Ta2AlC/β-Ga2O3(010) metal-semiconductor junction
functional: ML-r²SCAN
energy per unit interface area: -0.3 J m-2

ordered Al0.5Ga0.5P (#115), (001) slab, from the bulk band edges
functional: ML-r²SCAN
IP: 5.3 eV

CaCO3(0001) [R-3c] deposited on ZrO2(111) [Fm-3m]
functional: ML-r2SCAN+rVV10
remark: this method failed a lab check
work of separation (WoS): 0.9 J m-2

Pb(110)/single-layer MoSi2N4
functional: ML-r2SCAN+rVV10 with HSE06 band edges
remark: this method failed a lab check
φBn: 0.1 eV

Tl3UNp2Te6 (#12)
functional: ML-r2SCAN+rVV10
modulus of elasticity in shear: 18 GPa

Sr2BP2 (#12)
functional: ML-r²SCAN
ΔHf: -1.0 eV/atom

Co(0001) [P63/mmc]/Na2S5(110) [Pnma] contact
functional: ML-r2SCAN+rVV10 with HSE06 band edges
remark: this method failed a lab check
φBn: 1.7 eV

interface of GaAsSb (50% Sb) with GaAsSb (75% Sb), (110) orientation, at the in-plane lattice constant of InP
functional: ML-HSE06 + spin-orbit coupling
remark: this method failed a lab check
valence band step from GaAs0.25Sb0.75 to GaAs0.5Sb0.5: -0.3 eV